Neural-network predictions for possibly hypothetical materials:

amorphous SiSbTeS (atomic ratio Si:Sb:Te:S = 30:5:33:32)
functional: ML-HSE06
remark: a learned potential made the glass
predicted gap without tail states: 2.28 eV

a-SiO₂/Au₃Co interface
functional: ML-r²SCAN
remark: a learned potential made the glass; this method failed a lab check
effective work function: 4.73 eV

bismutocolumbite (bismuth niobate), T = 300 K
functional: ML-r²SCAN
isotopically pure lattice thermal conductivity: 2.62 W/(m K)

monoclinic CrSn(SO₄)₂ [C2/m]
functional: ML-PBEsol+U
electronic permittivity: 3.43

LaW2SbO9 [C2/c], (100) surface
functional: ML-r²SCAN
ionization energy: 7.38 eV

Cu(100) [Fm3̄m]/AgAlSe₂(101) [I4̄2d] junction
functional: ML-r²SCAN+rVV10
remark: this method failed a lab check
work of separation: 1.42 J/m²

trigonal Ba₃CaYb₄O₁₀ [P3m1], (112̄0) facet
functional: ML-r²SCAN
ionization energy: 3.84 eV

amorphous Cu79La21
functional: ML-r²SCAN
remark: a learned potential made the glass; the modulus is about 15% above a fully relaxed glass's
Young's modulus: 56 GPa

rhombohedral InSiTe [R3̄m], substitutional antimony on the tellurium site
functional: ML-r²SCAN+rVV10 with HSE06 band edges
remark: further charges may be stable
transition level above valence band (+1/0): 0.01 eV

Ca3Be15As8P4 [P4bm]
functional: ML-r²SCAN and r²SCAN+rVV10
static permittivity: 16.6

KLi4NbO5 [P-1], O vacancy
functional: ML-HSE06
remark: further charges may be stable
transition level above valence band (0/-1): 4.93 eV

monoclinic MnFe₃Ge₄ [Pm]
functional: ML-HSE06
predicted band gap: 0.00 eV